Please note that all values here are machine-learned estimates of the indicated method's results, not actual calculations or measurements. Some random noise has been added.

Density functional theory with ML-DFT (r2SCAN) puts the bulk-to-interface segregation energy for Ti on Ge(110) with the Mo_i defect at the interface (remark: an idealized interface) at -3.1 eV.
With the ML-hybrid DFT (HSE06) functional, the binding energy of the complex (neutral pair from neutral constituents, isolated defects minus complex) for a Na–Cd defect pair (Na_Si–Cd_Ge) in zinc blende SiGe (F-43m, an ordered alloy) works out to 1.6 eV.
Checked the ML-DFT (r2SCAN) segregation energy per atom (most stable interface position minus a position inside the semiconductor) for a single Ni interstitial sitting between the HfGe film and the Si(111) surface (remark: an idealized interface) and got -2.0 eV.
System: Ta_{Zn}–Li_{Zn} in zinc-blende ZnSe; functional: ML-hybrid DFT (HSE06); E_bind (> 0 is attractive) for neutral pair from neutral constituents: about 2.7 eV.
